Machine-learning estimates, not calculations

Calculations on an orthorhombic Nb3B4(001)/tetragonal bismuth oxyselenide (101) stack with estimated r2SCAN+rVV10 (remark: this method failed a lab check: work of separation) yield a work of separation of 2.9 J/m².